Properties predicted by machine learning for known or invented materials

a-Si0.75B0.25O0.59N0.85 | ML-r2SCAN with HSE06's shift (remark: a learned potential made the glass; this method failed a lab check) | predicted Tauc band gap: 4.9 eV
ordered Na2Cd0.75Hg0.25SiS4 (Imm2, No. 44) | ML-r2SCAN+rVV10 | effective mass of electrons: 0.4 m_e
a-(SiO2)0.734(B2O3)0.146(K2O)0.12 | ML-r2SCAN with HSE06's shift (remark: a learned potential made the glass; this method failed a lab check) | predicted Tauc band gap: 6.9 eV
Ca3K2Si3O10 (C2/c, No. 15) | ML-r2SCAN and HSE06 | ε∞: 2.7
a-SiO2/a-HfO2 (oxide layer: 50% Ac + 50% Zr) | ML-r2SCAN meta-GGA (remark: a learned potential made the glass; this method failed a lab check; the HfO2 is largely crystalline) | ΔVt: -0.41 V
interface between TiRu and InP (110) | ML-r2SCAN meta-GGA | interfacial energy γ: 0.8 J/m2
TiO2 (C2/c), In on Ti's site | ML-DD-RSH-CAM (remark: further charges may be stable) | charge-state transition level (−1/0) referenced to the VBM: 2.6 eV
YbHf6Mg16GeRh8 (Cm, No. 8), neutral magnesium-site vacancy, magnesium-rich environment | ML-r2SCAN meta-GGA | E_f: 0.9 eV
a-Ge0.56Mg0.33Al0.11O1.62 | ML-r2SCAN meta-GGA (remark: a learned potential made the glass) | per-atom formation energy: -2.4 eV/atom
GaAl2As3 (Cmc21), La on As's site | ML-HSE06 hybrid DFT (remark: further charges may be stable) | charge-state transition level (0/+1) referenced to the VBM: 0.7 eV
AlSb (111)B [F-43m]/CdSe (0001)A [P63mc] heterojunction | ML-r2SCAN+rVV10 with HSE06 band edges | barrier height for holes going from the film to the substrate: 1.1 eV
BiGaO3/LaAlO3 on SrTiO3(001) | an ML model of a dielectric-dependent hybrid + SOC (remark: this method failed a lab check) | barrier height for electrons going from the first layer to the second layer: 1.3 eV
SnZnNb2O8 (P-3m1, No. 164) | ML-HSE06 hybrid DFT | ε∞: 3.5
HfAl4S8 (P2/m, No. 10) | ML-r2SCAN+rVV10 | effective mass of holes: 1.1 m_e
Be3AgO4(010) (Cmmm, No. 65) | ML-RPBE | surface formation energy: 0.6 J/m2
MoBi8Y7Mg8Se32 (C2/m, No. 12) | ML-HSEsol | predicted band gap: 1.4 eV
Nb2CaS4 (Pbcm, No. 57), sulfur-on-calcium antisite | ML-r2SCAN with HSE06 band edges (remark: further charges may be stable) | charge-state transition level (−1/0) referenced to the VBM: 0.4 eV
BaZn2F6 (P-31m), (10-10) surface, from the bulk band edges | ML-HSE06 hybrid DFT | ionization energy: 9.0 eV
PbTiO3 (lead titanate) (I4/m, No. 87), aluminum incorporated on the titanium sublattice | ML-HSE06 hybrid DFT (remark: further charges may be stable) | charge-state transition level (−1/0) referenced to the VBM: 0.6 eV
In (001) [I4/mmm] on Ni (100) [Fm-3m] | ML-r2SCAN+rVV10 (remark: this method failed a lab check) | interfacial work of separation: 3.0 J/m2
amorphous Sb10Te58S32 | ML-r2SCAN+rVV10 (remark: a learned potential made the glass) | energy of formation ΔEf: 0.1 eV/atom
amorphous Al0.5Dy0.5O1.09N0.27 on Si3Ge | ML-r2SCAN with hybrid band edges (remark: a learned potential made the glass; this method failed a lab check; 4f levels left out) | CBO (insulator minus the semiconductor): 1.7 eV
NaBiF4 (sodium bismuth fluoride) (I41/amd, No. 141) | ML-r2SCAN+rVV10 | shear modulus: 30 GPa
junction between SrSnO3 and BiSc0.25Lu0.75O3 (substrate: PrScO3(001)) | an ML model of a dielectric-dependent hybrid + SOC (remark: this method failed a lab check) | barrier height for holes going from the first layer to the second layer: -1.6 eV
a-SiO2–SrO (80 mol% SiO2, 20 mol% SrO) | ML-r2SCAN meta-GGA (remark: a learned potential made the glass) | per-atom formation energy: -3.0 eV/atom
Ag2SiS3 (001) [P21/c]/CdSe (11-20) [P63mc] heterojunction | ML-r2SCAN+rVV10 with HSE06 band edges | barrier height for holes going from the film to the substrate: 0.1 eV
MnCoGa (I23), (111) surface | ML-r2SCAN meta-GGA | surface formation energy: 1.8 J/m2
TaLi2NaO4 (I-42m, No. 121), at 300 kelvin | ML-r2SCAN meta-GGA | lattice thermal conductivity κl in the absence of isotopic disorder: 6 W m-1 K-1
a-Ge16As43Te41 (at.%) | ML-r2SCAN+rVV10 (remark: a learned potential made the glass) | E: 22 GPa
CaCo3Fe2 (P6/mmm), (11-22) surface | ML-DFT (PBEsol) | work function φ: 3.8 eV
AuGeAs (C2, No. 5), hydrogen interstitial defect | ML-r2SCAN with HSE06 band edges (remark: further charges may be stable) | charge-state transition level (0/+1) referenced to the VBM: 0.4 eV
a-As31Sb15S54 (at.%) | ML-r2SCAN+D3 (remark: a learned potential made the glass) | per-atom formation energy: -0.1 eV/atom